# Machine-learning estimates for materials that may not exist

Task: estimate the ML-r2SCAN+D4 result for a Pb₂Se₃(10-14) slab (R-3m).
Answer: surface energy 0.26 J/m2